Estimates for ideal, clean interfaces

| Formula | Theory | Remark | Interface separation energy [J m⁻²] |
|---|---|---|---|
| cubic KMgH₃(110) with a monoclinic Gd₃BiO₃(100) overlayer | ML-estimated r2SCAN+rVV10 | - | 1.22 |
| cubic InP(110) with a cubic KH(110) overlayer | ML-estimated r2SCAN+rVV10 | - | 1.25 |
| Fm-3m HfN(100) on Pmc21 ScAlN2(010) [wurtzite (10-10)] | ML-estimated r2SCAN+rVV10 | this method failed a lab check: work of separation | 1.95 |
| trigonal MgAl₂C₂(0001) with a hexagonal La(0001) overlayer | ML-estimated r2SCAN+rVV10 | this method failed a lab check: work of separation | 1.34 |